1. Al17H16Se4S2 [C2/c, #15]: ML-r2SCAN+rVV10 hole mass 3.02 m_e
2. Np4Na9K3S16 [P42/mmc, #131]: ML-r2SCAN meta-GGA hole mass 5.5 m_e
3. PaRb2MgBr8 [P2/m, #10]: ML-r2SCAN+rVV10 hole mass 46 m_e
4. TiBiSbO6 [P-31c, #163]: ML-r2SCAN meta-GGA hole mass 0.59 m_e
5. BaTlPS4 [P21/m, #11]: ML-r2SCAN, averaged at 300 K, over all directions mean hole mass 1.16 mₑ
6. Sr8CaTe7Ru7O46 [P312, #149]: ML-r2SCAN meta-GGA hole mass 11.2 m_e
7. Rb3NaBi2Br6 [C2/m]: ML-r2SCAN+rVV10 hole mass 3.8 m_e
8. PuBrI2 [Cmcm, #63]: ML-r2SCAN+rVV10 hole mass 6.3 m_e
9. Cr4BeZnS8 [F-43m, #216]: ML-r2SCAN+rVV10 hole mass 2.52 m_e
10. C28H20Br2HgSe8O2 [P-1, #2]: ML-r2SCAN+rVV10 hole mass 5.9 m_e
11. Mg2NaC2N3 [C2/c, #15]: ML-r2SCAN meta-GGA hole mass 2.08 m_e
12. CaAs2O6 [P-31m, #162]: ML-r2SCAN, averaged at 300 K, over all directions mean hole mass 6.0 mₑ
13. OsCs4O4 [I4/m, #87]: ML-r2SCAN+rVV10 hole mass 24.0 m_e
14. Ba8Sr4Te4S3O21 [P21/c]: ML-r2SCAN meta-GGA hole mass 8.1 m_e
15. BiFe5Cr3Ba9O23 [P21/c, #14]: ML-r2SCAN+U hole mass 12.1 m_e
16. C18H12F4Cl2N2 [P-1, #2]: ML-r2SCAN+rVV10 hole mass 7.5 m_e
17. WMoSe2S2 [P-3m1]: ML-r2SCAN+rVV10 hole mass 0.87 m_e
18. Bi2SnSrRb2S6 [P21/m, #11]: ML-r2SCAN+rVV10 hole mass 1.18 m_e
19. TiLuKS4 [Cmcm, #63]: ML-r2SCAN+rVV10 hole mass 0.86 m_e
20. SrAl2S4 [R-3m]: ML-r2SCAN+rVV10 hole mass 1.64 m_e
21. Hg6H7NO3 [P21/m, #11]: ML-r2SCAN+rVV10 hole mass 0.80 m_e
22. Mg9Cu2O11HF [R-3m, #166]: ML-r2SCAN+rVV10, averaged at 300 K mean hole mass 4.5 mₑ
23. PuNiBa2O6 [Fm-3m, #225]: ML-r2SCAN+U hole mass 3.9 m_e
24. C12F12Cl4N2Pd [P-1, #2]: ML-r2SCAN+rVV10 hole mass 11.6 m_e
25. PtCdCsF6 [Imma, #74]: ML-r2SCAN meta-GGA hole mass 2.77 m_e
26. NpNbMnO6 [P-31c, #163]: ML-r2SCAN+U hole mass 5.9 m_e
27. Ta3Mn12Mo3H15O19 [P21]: ML-r2SCAN+rVV10 hole mass 12.8 m_e
28. PbRb2Br4 [Pbam, #55]: ML-r2SCAN+rVV10 hole mass 1.83 m_e
29. K2CsScCl6 [I4/m]: ML-r2SCAN meta-GGA hole mass 6.3 m_e
30. VAl2Ac3O9 [P-3m1, #164]: ML-r2SCAN+U hole mass 9.5 m_e
31. ZrSrGe2O7 [C2, #5]: ML-r2SCAN meta-GGA hole mass 3.19 m_e
32. HfZr2N4 [Fd-3m]: ML-r2SCAN meta-GGA hole mass 0.67 m_e